Machine-learning estimates for possibly hypothetical materials (not simulated directly).

monoclinic BaHo2Fe2SnO9 in C2
functional: ML-r²SCAN
ε∞: 5.0